Machine-learning estimates, not calculations

| Compound | Space group | System | Method | Result |
|---|---|---|---|---|
| wurtzite GaN | P63mc | Mo on Ga's site next to interstitial Be | ML-hybrid DFT (HSE06) | complex binding energy (energy released on pairing) for Mo_{Ga}× + Beᵢ•• + e⁻ ⇌ (Mo_{Ga}-Beᵢ)• 1.03 eV |
| cassiterite (SnO₂) | - | Si substituting for O complexed with Ta substituting for Sn | surrogate hybrid DFT (HSE06) | complex binding energy (energy released on pairing) for Fermi energy at the valence band edge -1.45 eV |
| corundum (Al₂O₃) | - | Be substituting for Al complexed with interstitial F | ML-hybrid DFT (HSE06) | complex binding energy (energy released on pairing) for Be_{Al}′ + Fᵢ′ ⇌ (Be_{Al}-Fᵢ)′′ -0.24 eV |
| 2H-WSe₂ | P6₃/mmc | Se-site vacancy complexed with interstitial Cr | ML-hybrid DFT (HSE06) | complex binding energy (energy released on pairing) for V_{Se}× + Crᵢ• ⇌ (V_{Se}-Crᵢ)• 1.66 eV |
| cubic ZnSe | - | Na substituting for Zn complexed with interstitial N | ML-predicted hybrid DFT (HSE06) | complex binding energy (energy released on pairing) for neutral defects 1.4 eV |
| diamond cubic Si | Fd-3m | Al on Si's site next to Pd on Si's site | surrogate hybrid DFT (HSE06) | complex binding energy (energy released on pairing) for neutral defects 1.27 eV |
| monoclinic HfO₂ | - | Lu substituting for Hf complexed with Te substituting for O | ML-predicted hybrid DFT (HSE06) | complex binding energy (energy released on pairing) for neutral defects 1.97 eV |
| 4H-SiC | - | Te substituting for C complexed with interstitial Cu | ML-estimated hybrid DFT (HSE06) | complex binding energy (energy released on pairing) for Te_{C}× + Cuᵢ× ⇌ (Te_{C}-Cuᵢ)× 0.84 eV |